Output of a DFT surrogate (not calculations).

SrYZn2 (#123)
functional: ML-r2SCAN
optical dielectric constant (imaginary part, 633 nm): 13.8

FeCo3Sn4 (P-6m2)
functional: ML-r2SCAN
reflectance (λ = 550 nm): 50.1 %

Li2MnSiS4 (#33)
functional: ML-r2SCAN
hydrostatic charge coefficient dh (absolute value): 0.71 pC/N

BaYAgTiO5 (P4mm)
functional: ML-r²SCAN+U
transverse wave speed cT: 2.78 km/s

La3Al2GaCu6Ge3 (I4/mmm)
functional: ML-r2SCAN
imaginary part of the interband dielectric function at 1.5 eV: 16.6

Si/SiGe (Ge content 21.875%) heterojunction (substrate: Si0.25Ge0.75(001))
functional: ML-HSE06 + spin-orbit coupling
predicted Eg(first layer): 0.60 eV

Ta4W3Cr (#123)
functional: ML-r2SCAN
d ln M/d ln V: 8.90

Eu2YbSbBr3 (P4/mmm)
functional: ML-r²SCAN+rVV10 shifted to the HSE06 gap
refractive index at 589 nm for light polarized along c: 2.60

C10H22Cl6Ga2S2 (#2)
functional: ML-r²SCAN+rVV10 shifted to the HSE06 gap
Abbe's number: 48.4

Mn14ZnCo4Si4 (#2)
functional: ML-r2SCAN
universal anisotropic index: 0.62

Pd2CuAs4 (#63)
functional: ML-r²SCAN+rVV10
volume: 17.5 Å³/atom

Mg4GeBi2P2 (#45)
functional: ML-r2SCAN
F_vib including zero-point energy at 100 K: 28.5 meV/atom

Sr2CaSbN (#123)
functional: ML-r²SCAN+rVV10
effective hole mass along the crystallographic c axis: 0.39 m₀

Si4NiAl5 (P4/mmm)
functional: ML-r2SCAN
optical dielectric constant (imaginary part, 633 nm): 30.8

AgTiPS5 (#2)
functional: ML-r²SCAN+rVV10
electron effective mass along [001]: 2.49 m₀

Ag4AuBi2Sb2 (C2/m)
functional: ML-r²SCAN+rVV10
lightness (L*): 84.8

Sc6Ir2In (#71)
functional: ML-r2SCAN
second-order elastic constant C13: 65 GPa

K2PdCl2F4 (#139)
functional: ML-r2SCAN
VB1–VB2 splitting: 0.018 eV

NiMgPtGa (#216)
functional: ML-r2SCAN
cohesive energy: 4.29 eV atom⁻¹

Ti6Rh7In16 (#225)
functional: ML-r2SCAN
absorptive part ε2 of the interband dielectric function averaged from 800 to 2500 nm: 38.5

MgCdTe2 (#115)
functional: ML-r2SCAN
F_vib including zero-point energy at 600 K: -217 meV/atom

Y3CaIr8 (Imm2)
functional: ML-r2SCAN
reflectance (λ = 633 nm): 67.0 %

Sr3Pd2Ag4 (C2/m)
functional: ML-r2SCAN
second-order elastic constant C44: 20.7 GPa

Rb3Y(BO3)2 (P-3m1)
functional: ML-r²SCAN + spin-orbit coupling
valence-band spin splitting Δv: 0.00 meV